Approximate values from a learned model for real and hypothetical materials.

We ran ML-r²SCAN+rVV10 with HSE06 band edges on P21/c XeF3(11-1) on C2/m Zn2V2O7(111) and found that its band offset CBM(film) − CBM(substrate) is 0.23 eV.